Estimated by a model fitted to DFT

| formula | space group | system | theory | neutral-state association energy [eV] |
|---|---|---|---|---|
| wurtzite ZnO | P63mc | P_Zn substitution beside Al at a Zn site | ML-predicted HSE06 | -0.45 |